These calculated values have been blurred a little, so none is exact

{"compound": "2H-WSe2", "space_group": "P63/mmc", "system": "empty Se lattice site with a vacancy left by a missing W atom as its nearest neighbour", "method": "approximate HSE06", "remark": "a lower state of v_Se–v_W(-1) may be missing", "0/-1 ionization level above the VBM [eV]": 0.8}
{"compound": "monoclinic HfO2", "system": "complex of the Nb_Hf substitutional defect and Si on the Hf sublattice at nearest-neighbour separation", "method": "approximate HSE06", "binding energy (positive if they attract) (Nb_Hf(+1) + Si_Hf(0) → Nb_Hf–Si_Hf(+1)) [eV]": 0.58}
{"compound": "alpha-quartz SiO2", "space_group": "P3221", "system": "nearest-neighbor pair of Ge replacing a Si atom and Ga at a Si site", "method": "approximate HSE06", "thermodynamic +1/0 level above the valence band [eV]": 0.51}
{"compound": "wurtzite GaN", "space_group": "P63mc", "system": "interstitial Be immediately neighbouring Fe on the Ga sublattice", "method": "approximate HSE06", "binding energy of the neutral pair [eV]": 2.44}
{"compound": "BAs", "space_group": "F-43m", "system": "diffusing Zn interstitials with charge 0, zinc-blende", "method": "approximate r2SCAN", "remark": "In r2SCAN a form with the displaced host atom further from the guest, or the host further rearranged, lies up to 0.3 eV below the lowest compact form", "migration energy (in all three dimensions) [eV]": 0.27}
{"compound": "bulk hexagonal BN", "system": "B atom occupying a N site paired with a Be atom occupying a B site", "method": "approximate HSE06", "binding energy of the pair in charge state -1 [eV]": -0.48}
{"compound": "GaP", "space_group": "F-43m", "system": "aluminum migration by the vacancy mechanism, zinc-blende, on Ga's site, paired with a vacancy of Ga, charge -3", "method": "approximate r2SCAN", "hopping barrier for long-range diffusion (in all three dimensions) [eV]": 2.31}
{"compound": "θ-Al2O3", "system": "interstitial H and F substituting for O on neighbouring sites", "method": "approximate HSE06", "position of the +2/0 level above the VBM [eV]": 3.48}